All results below come from a machine-learned surrogate that estimates what the named method would give; none is a calculation or measurement. Some random noise has been added.

The estimated HSE number for the attachment energy (one extra neutral interstitial joining a neutral cluster, positive if bound) of the defect in silicon-I made by adding Ag at an interstitial site to a dopant-vacancy complex of composition As2V is 4.0 eV.
Estimated film-substrate work of separation (including relaxation, with the impurity remaining on the surface where it is more stable) for Pd (111) on Si3N4 (10-10) (β-silicon nitride type) with 9.1 B atoms per square nanometre where the two meet (remark: this method failed its lab check) (estimated r2SCAN+rVV10): 3.0 J m⁻².
For Ta on Ge's site next to Zr on Ge's site in diamond-cubic Ge (Fd-3m), estimated HSE gives the E$_{bind}$ (energy released on pairing) for neutral pair from neutral constituents as 1.5 eV.
The segregation energy (best interface site versus semiconductor bulk, negative values favour pile-up) obtained with estimated r²SCAN for N at an interstitial site at the interface between YSi and SiGe (001) (remark: an idealized interface) is about -2.9 eV.
For Be on the Si sublattice sitting between the Y3Si5 film and the SiGe (001) surface (remark: an idealized interface), estimated r²SCAN gives the segregation energy (energy change on moving the dopant from inside the semiconductor to its most stable interface site) as about -1.7 eV.
The estimated HSE pairing energy (energy cost of separating the pair) for neutral defects for the Nb_Ge–Wᵢ pair in diamond-cubic germanium (Fd-3m, #227) is 1.5 eV.
Note that the estimated HSE interstitial detachment energy (cost of moving the added interstitial far from the cluster, all species neutral) for the complex formed when the vanadium interstitial joins a complex of one vacancy and one Be on adjoining lattice sites in diamond cubic Si (Fd-3m) is about 3.29 eV.
The entry for an overlayer of TiAl (101) on ZrO2 (210) (polar orthorhombic hafnia type) with an amount of H equivalent to 3/4 ML at the buried interface (remark: not checked against measurements) records the estimated r²SCAN work of separation (relaxed, with the impurity staying on whichever surface gives the lower energy) as about 0.8 J m⁻².
